Estimated by a model fitted to DFT

ML-predicted r2SCAN gives migration of the chromium interstitial in rutile tin(IV) oxide (+6 charge state) a migration barrier of 1.13 eV.